Surrogate-model predictions

## SiC(111)B [F4̄3m]/GaS(0001) junction
ML-r2SCAN+rVV10 results
work of separation per unit area: 0.48 J m-2

## PtTe(0001)/AuSn(0001) junction
ML-r2SCAN+rVV10 results
work of separation per unit area: 1.06 J m-2

## Pd₇Se₄(100)/NiGe(011) junction
ML-r2SCAN+rVV10 results
work of separation per unit area: 2.42 J m-2

## PdGe(101)/Pd₇Se₄(010) junction
ML-r2SCAN+rVV10 results
work of separation per unit area: 2.31 J m-2

## Re(101̄0)/MnAl(201) junction
ML-r2SCAN+rVV10 results
work of separation per unit area: 4.17 J m-2

## NbSi₂(101̄0)/BiInO₃(100) junction
ML-r2SCAN+rVV10 results
remark: this method failed a lab check: work of separation
work of separation per unit area: 2.17 J m-2

## P3121 IrGe4(0001) on Pnma Sr2Ge(100)
ML-r2SCAN+rVV10 results
remark: this method failed a lab check: work of separation
work of separation per unit area: 1.77 J m-2

## Cmcm TiSi2(001) on P-3m1 Nd2O2Se(0001)
ML-r2SCAN+rVV10 results
remark: this method failed a lab check: work of separation
work of separation per unit area: 1.24 J m-2

## V₃Si(100)/V₂GaC(0001) junction
ML-r2SCAN+rVV10 results
work of separation per unit area: 4.95 J m-2

## BaTiF₆(101̄0)/BaSnF₆(101̄0) junction
ML-r2SCAN+rVV10 results
work of separation per unit area: 0.91 J m-2

## LaNi₂(110)/Ag(100) junction
ML-r2SCAN+rVV10 results
work of separation per unit area: 2.25 J m-2

## InSe(0001) [P6₃/mmc]/LiF(100) junction
ML-r2SCAN+rVV10 results
work of separation per unit area: 0.21 J m-2